Estimates, from a fitted model

Each compound, then its ML-estimated Debye temperature Θ_D [K]
Fe1 Pr1 Te3: 189
VFeP: 601
CoCuSbPt: 229
Hf0.87Zr0.13N0.97O0.01: 445
Ca4MgRu: 248
Ba1 P12 Pt4: 360
Zn0.1Ni0.9F2: 464
Cr0.99Fe0.01O2: 721
Nd1 O1 Pt3: 244
SiNiMo: 508
LaNi2P1.54Ge0.46: 403
Dy1 Ru4 Sb12 (Im-3): 262
As1 Ba1 Cl1 Zn1: 260
Ga1 Lu1: 259
Ga0.3Co0.7: 380
In1 Pd2 Sc1: 269
Nb1 Ti1 V1 Y1 Zr1: 231
Ca1 In2 Pt1: 225
BaMn2V2O10: 391
Al8 Co17 Cr17 Cu8 Ni33 Ti17: 434
Ga5 Y2: 325
Fe5 Ga3 O12: 586
LaNiGaN: 338
Ba0.92Ni4Sb7.15Sn4.85: 266